Properties predicted by machine learning for real and hypothetical materials (not calculations)

With ML-DD-r²SCANH with spin-orbit coupling, we obtain for orthorhombic silver bismuth diselenide (AgBiSe2) (space group No. 62) a predicted energy gap of 1.08 eV.